{"compound": "AlₓGa₁₋ₓAs (x = 0.375)–ZnSe heterointerface on Si₀.₀₃Ge₀.₉₇(001)", "method": "ML-HSE06+SOC", "remark": "this method failed a lab check", "band offset VBM(first layer) − VBM(second layer) [eV]": 0.74}
{"compound": "AlSb/In0.25Al0.25Ga0.5As0.25Sb0.75 on GaSb(001)", "method": "ML-HSE06+SOC", "remark": "this method failed a lab check", "band offset VBM(first layer) − VBM(second layer) [eV]": -0.23}
{"compound": "MgS₁₋ₓTeₓ (x = 0.25)–InₓGa₁₋ₓP (x = 0.875) heterointerface on InP(001)", "method": "ML-HSE06+SOC", "remark": "this method failed a lab check", "band offset VBM(first layer) − VBM(second layer) [eV]": -0.76}
{"compound": "In₀.₅Al₀.₀₆₂₅Ga₀.₄₃₇₅As–HgₓCd₁₋ₓSe (x = 0.5) heterointerface on InP(110)", "method": "ML-HSE06+SOC", "remark": "this method failed a lab check", "band offset VBM(first layer) − VBM(second layer) [eV]": 0.21}
{"compound": "InAs–In₀.₁₈₇₅Ga₀.₈₁₂₅As₀.₂₅Sb₀.₇₅ heterointerface on AlSb(110)", "method": "ML-HSE06+SOC", "remark": "this method failed a lab check", "band offset VBM(first layer) − VBM(second layer) [eV]": -0.50}
{"compound": "InAs–GaAs₁₋ₓSbₓ (x = 0.4375) heterointerface on InAs₀.₆₂₅P₀.₃₇₅(001)", "method": "ML-HSE06+SOC", "remark": "this method failed a lab check", "band offset VBM(first layer) − VBM(second layer) [eV]": -0.36}
{"compound": "InₓGa₁₋ₓP (x = 0.5625)–InAs₁₋ₓPₓ (x = 0.3125) heterointerface on In₀.₇₅Al₀.₂₅As(001)", "method": "ML-HSE06+SOC", "remark": "this method failed a lab check", "band offset VBM(first layer) − VBM(second layer) [eV]": -0.09}
{"compound": "GaAs₁₋ₓSbₓ (x = 0.9375)–Al₀.₁₂₅Ga₀.₈₇₅As₀.₈₁₂₅P₀.₁₈₇₅ heterointerface on InAs(001)", "method": "ML-HSE06+SOC", "remark": "this method failed a lab check", "band offset VBM(first layer) − VBM(second layer) [eV]": 0.33}
{"compound": "AlAs₁₋ₓSbₓ (x = 0.5625)–InₓGa₁₋ₓAs (x = 0.625) heterointerface on InP(001)", "method": "ML-HSE06+SOC", "remark": "this method failed a lab check", "band offset VBM(first layer) − VBM(second layer) [eV]": 0.02}
{"compound": "ZnSe₁₋ₓTeₓ (x = 0.3125)–AlAs₁₋ₓPₓ (x = 0.125) heterointerface on GaAs(110)", "method": "ML-HSE06+SOC", "remark": "this method failed a lab check", "band offset VBM(first layer) − VBM(second layer) [eV]": 0.15}
{"compound": "Al₀.₁₂₅Ga₀.₈₇₅As₀.₈₁₂₅Sb₀.₁₈₇₅–Si₁₋ₓGeₓ (x = 0.03125) heterointerface on Ge(001)", "method": "ML-HSE06+SOC", "remark": "this method failed a lab check", "band offset VBM(first layer) − VBM(second layer) [eV]": 0.23}
{"compound": "AlAs₁₋ₓSbₓ (x = 0.5)–AlAs₀.₁₂₅P₀.₄₃₇₅Sb₀.₄₃₇₅ heterointerface on InP(001)", "method": "ML-HSE06+SOC", "remark": "this method failed a lab check", "band offset VBM(first layer) − VBM(second layer) [eV]": 0.10}